ML estimates for known or invented materials:

At the ML-r2SCAN+rVV10 level, RbK2Au3Sb2 (R-3m) shows an estimated minimum vertical gap between the valence and conduction bands of 1.16 eV.

According to ML-r2SCAN and HSE06, La6Mo4W8O45 (I4) has a normal-incidence reflectivity from ε_∞ of 0.081.